## AlAs/In0.1875Al0.8125As on GaAs(001)
ML-HSE06 + SOC results
estimated energy gap of In₀.₁₈₇₅Al₀.₈₁₂₅As: 1.83 eV

## Zn₀.₂₅Cd₀.₇₅Se/In₀.₃₇₅Al₀.₅₆₂₅Ga₀.₀₆₂₅As, pseudomorphic on Zn₀.₂₅Cd₀.₇₅Se(001)
ML-HSE06 + SOC results
estimated energy gap of In₀.₃₇₅Al₀.₅₆₂₅Ga₀.₀₆₂₅As: 1.33 eV

## In₀.₃₁₂₅Ga₀.₆₈₇₅N/AlP, pseudomorphic on GaN(0001)
ML-HSE06 + SOC results
estimated energy gap of AlP: 2.35 eV

## Si₀.₇₅Ge₀.₂₅/Si₀.₄₀₆₂₅Ge₀.₅₉₃₇₅, pseudomorphic on Si(001)
ML-HSE06 + SOC results
estimated energy gap of Si₀.₄₀₆₂₅Ge₀.₅₉₃₇₅: 0.70 eV

## GaSb/InSb on GaSb(110)
ML-HSE06 + SOC results
estimated energy gap of InSb: 0.127 eV

## In0.9375Al0.0625As0.6875Sb0.3125/Al0.8125Ga0.1875As0.25Sb0.75 on InAs(001)
ML-HSE06 + SOC results
estimated energy gap of Al₀.₈₁₂₅Ga₀.₁₈₇₅As₀.₂₅Sb₀.₇₅: 1.37 eV

## Si₀.₂₈₁₂₅Ge₀.₇₁₈₇₅/Si₀.₅₉₃₇₅Ge₀.₄₀₆₂₅, pseudomorphic on Si₀.₇₅Ge₀.₂₅(001)
ML-HSE06 + SOC results
estimated energy gap of Si₀.₅₉₃₇₅Ge₀.₄₀₆₂₅: 0.96 eV

## Al₀.₈₇₅Ga₀.₁₂₅Sb/Al₀.₆₂₅Ga₀.₃₇₅As₀.₄₃₇₅Sb₀.₅₆₂₅, pseudomorphic on GaSb(001)
ML-HSE06 + SOC results
estimated energy gap of Al₀.₆₂₅Ga₀.₃₇₅As₀.₄₃₇₅Sb₀.₅₆₂₅: 1.14 eV

## Al₀.₁₂₅Ga₀.₈₇₅As/In₀.₃₁₂₅Ga₀.₆₈₇₅As₀.₉₃₇₅P₀.₀₆₂₅, pseudomorphic on GaAs(001)
ML-HSE06 + SOC results
estimated energy gap of In₀.₃₁₂₅Ga₀.₆₈₇₅As₀.₉₃₇₅P₀.₀₆₂₅: 0.94 eV

## ZnS₀.₂₅Se₀.₄₃₇₅Te₀.₃₁₂₅/In₀.₈₇₅Ga₀.₁₂₅As₀.₆₈₇₅P₀.₃₁₂₅, pseudomorphic on InP(001)
ML-HSE06 + SOC results
estimated energy gap of In₀.₈₇₅Ga₀.₁₂₅As₀.₆₈₇₅P₀.₃₁₂₅: 0.67 eV

## InSb/In₀.₀₆₂₅Al₀.₆₂₅Ga₀.₃₁₂₅Sb, pseudomorphic on GaSb(001)
ML-HSE06 + SOC results
estimated energy gap of In₀.₀₆₂₅Al₀.₆₂₅Ga₀.₃₁₂₅Sb: 1.28 eV

## Al₀.₃₁₂₅Ga₀.₆₈₇₅N/In₀.₃₁₂₅Al₀.₆₂₅Ga₀.₀₆₂₅N, pseudomorphic on GaN(0001)
ML-HSE06 + SOC results
estimated energy gap of In₀.₃₁₂₅Al₀.₆₂₅Ga₀.₀₆₂₅N: 2.92 eV

## In₀.₁₈₇₅Al₀.₇₅Ga₀.₀₆₂₅As/GaP, pseudomorphic on GaAs(001)
ML-HSE06 + SOC results
estimated energy gap of GaP: 1.57 eV

## In₀.₅Al₀.₅As₀.₈₁₂₅Sb₀.₁₈₇₅/In₀.₁₂₅Al₀.₈₇₅Sb, pseudomorphic on In₀.₁₈₇₅Ga₀.₈₁₂₅Sb(001)
ML-HSE06 + SOC results
estimated energy gap of In₀.₁₂₅Al₀.₈₇₅Sb: 1.44 eV

## Al0.5Ga0.5Sb/Al0.8125Ga0.1875As0.25Sb0.75 on InP(001)
ML-HSE06 + SOC results
estimated energy gap of Al₀.₈₁₂₅Ga₀.₁₈₇₅As₀.₂₅Sb₀.₇₅: 1.27 eV

## In₀.₄₃₇₅Al₀.₅₆₂₅As/Al₀.₅Ga₀.₅As₀.₇₅P₀.₂₅, pseudomorphic on In₀.₀₁₈Ga₀.₉₈₂As(110)
ML-HSE06 + SOC results
estimated energy gap of Al₀.₅Ga₀.₅As₀.₇₅P₀.₂₅: 1.96 eV

## Al₀.₁₂₅Ga₀.₈₇₅As/Al₀.₁₂₅Ga₀.₈₇₅P, pseudomorphic on InP(001)
ML-HSE06 + SOC results
estimated energy gap of Al₀.₁₂₅Ga₀.₈₇₅P: 0.88 eV

## InAs0.1875P0.8125/Si0.21875Ge0.78125 on Si0.75Ge0.25(110)
ML-HSE06 + SOC results
estimated energy gap of Si₀.₂₁₈₇₅Ge₀.₇₈₁₂₅: 0.64 eV

## In₀.₈₇₅Al₀.₁₂₅As₀.₈₁₂₅Sb₀.₁₈₇₅/AlAs₀.₃₁₂₅Sb₀.₆₈₇₅, pseudomorphic on GaSb(001)
ML-HSE06 + SOC results
estimated energy gap of AlAs₀.₃₁₂₅Sb₀.₆₈₇₅: 1.35 eV

## In0.6875Al0.3125As0.1875P0.8125/AlP on GaAs(110)
ML-HSE06 + SOC results
estimated energy gap of AlP: 2.04 eV

## GaAs0.5Sb0.5/Si0.59375Ge0.40625 on InP(001)
ML-HSE06 + SOC results
estimated energy gap of Si₀.₅₉₃₇₅Ge₀.₄₀₆₂₅: 0.401 eV

## Al₀.₃₁₂₅Ga₀.₆₈₇₅N/Mg₀.₁₈₇₅Zn₀.₈₁₂₅O, pseudomorphic on GaN(0001)
ML-HSE06 + SOC results
estimated energy gap of Mg₀.₁₈₇₅Zn₀.₈₁₂₅O: 2.99 eV

## Hg₀.₆₈₇₅Zn₀.₃₁₂₅S/ZnSe, pseudomorphic on ZnSe(001)
ML-HSE06 + SOC results
estimated energy gap of ZnSe: 2.36 eV

## In0.25Al0.75As0.1875P0.8125/Zn0.125Mg0.875S on MgS0.5Se0.5(001)
ML-HSE06 + SOC results
estimated energy gap of Zn₀.₁₂₅Mg₀.₈₇₅S: 3.96 eV